Values estimated by a neural network for possibly hypothetical materials (not calculations).

Mn6Ir7Ru5Pt3 (010) surface (Cm) by ML-r2SCAN -> surface energy σ 2.59 J/m^2
Y3U2Co4 (C2/m), (310) surface by ML-r2SCAN -> surface energy σ 1.27 J/m^2
Li4Zr3Ge4 (010) surface (Immm) by ML-r2SCAN -> surface energy σ 1.09 J/m^2
Ce6MnSi2S14 (11-20) surface (P3) by ML-r2SCAN+rVV10 -> surface energy σ 0.93 J/m^2
SrZn2Ge2 (001) surface (I4/mmm) by ML-r2SCAN -> surface energy σ 0.79 J/m^2
TlBaVTeO6 (F-43m), (311) surface by ML-r2SCAN+rVV10 -> surface energy σ 0.77 J/m^2
Ca2Pd2Bi (Immm), (011) surface by ML-r2SCAN -> surface energy σ 0.79 J/m^2
CrGaO4F (P4/nmm), (100) surface by ML-r2SCAN+U -> surface energy σ 0.43 J/m^2